{"compound": "monoclinic Hf2O5Rb2", "space_group": "#12", "method": "ML-DFT-r2SCAN", "predicted band gap [eV]": 4.42}
{"compound": "triclinic MgN3NbO3Zr2", "space_group": "#1", "method": "ML-DFT-r2SCAN", "predicted band gap [eV]": 2.52}
{"compound": "monoclinic Fe3Ge28Ir", "space_group": "#8", "method": "ML-DFT-r2SCAN", "predicted band gap [eV]": 0.00}
{"compound": "monoclinic AgBa2Rh", "space_group": "#11", "method": "ML-DFT-r2SCAN", "predicted band gap [eV]": 0.00}